Surrogate-model predictions

cubic InP (space group F4̄3m), Ga substitutional on P adjacent to a Ba substitutional on In | ML-estimated DFT-HSE06 | binding energy (positive if they attract) (between neutral defects) 1.01 eV
rutile GeO₂, Ga diffusing interstitially, charge state +3 | ML-DFT-r2SCAN | migration barrier 0.27 eV
bixbyite O₃Y₂, I diffusing interstitially, charge state -1 | estimated DFT-r2SCAN | migration barrier 1.44 eV
monoclinic HfO₂ (space group P2₁/c), Zr substitutional on Hf adjacent to a Se substitutional on O | surrogate DFT-HSE06 | binding energy (positive if they attract) (Se_O(0) + Zr_Hf(-1) → Se_O–Zr_Hf(-1)) 0.3 eV
bixbyite In₂O₃, In-vacancy-assisted migration of In-site Ta, charge state -1 | ML-estimated DFT-r2SCAN | migration barrier 3.18 eV
tetragonal O₃SrTi, F diffusing interstitially, charge state +1 | ML-predicted DFT-HSE06 | migration barrier 2.27 eV
wurtzite AlN (space group P63mc), C on N's site next to interstitial Cl | surrogate DFT-HSE06 | binding energy (positive if they attract) (between neutral defects) 3.35 eV
wurtzite GaN, interstitial C atom adjacent to an Y substitutional on Ga | ML-estimated DFT-HSE06 | binding energy (positive if they attract) (Fermi level at the conduction band's bottom) 0.53 eV
monoclinic O₂Zr, interstitial Cu atom adjacent to a Si substitutional on O | ML-estimated DFT-HSE06 | binding energy (positive if they attract) (Si_O(+2) + Cu_i(+1) → Si_O–Cu_i(+3)) 0.61 eV
beta-Ga₂O₃, O self-interstitial adjacent to an As substitutional on Ga | ML-predicted DFT-HSE06 (remark: shallow levels aren't counted) | transition level above valence band (0/-2) 3.82 eV
zinc-blende TeZn, Ga diffusing interstitially, charge state +1 | ML-DFT-r2SCAN | migration barrier 0.97 eV
alpha-quartz O₂Si (space group P3₂21), K substitutional on Si adjacent to a F substitutional on O | estimated DFT-HSE06 (remark: shallow levels aren't counted) | transition level above valence band (-2/-4) 7.59 eV